Estimated by a model fitted to DFT

monoclinic HfO2, La_Hf-V_Hf complex by ML-estimated HSE06 => binding energy for E_F pinned at the conduction band's bottom -0.21 eV
4H-SiC in P63mc, Cr substituting for Si paired with the C-on-Si substitution at nearest-neighbour distance by estimated HSE06 => complex binding energy for total charge 0 0.2 eV
HfZrO4 in Pc, Cu_Hf-W_Hf complex, an ordered alloy by estimated HSE06 => equilibrium binding energy at the host's own trapped hole's level 0.18 eV
hexagonal GaN, Ta_Ga-H_i pair by ML-predicted HSE06 => binding energy of the +3 complex -0.74 eV
monoclinic ZrO2 in P21/c, Ga on Zr's site next to Zn on Zr's site by estimated HSE06 => binding energy (positive if they attract) (Ga_Zr(0) + Zn_Zr(0) → Ga_Zr–Zn_Zr(0)) 1.15 eV
theta-Al2O3 in C2/m, substitutional niobium on the aluminum sublattice next to a Li_i interstitial by surrogate HSE06 => binding energy (positive if they attract) (Nb_Al(0) + Li_i(-1) → Nb_Al–Li_i(-1)) 1.31 eV
wurtzite AlN in P63mc, Fe_Al-Mg_Al complex by ML-predicted HSE06 => binding energy (attraction positive) for Fe_Al(0) + Mg_Al(-1) → Fe_Al–Mg_Al(-1) 0.08 eV